Task: estimate the ML-r2SCAN+rVV10 result for the (010) surface of Ca6Bi3P in P21/c.
Answer: specific surface energy 0.70 J/m²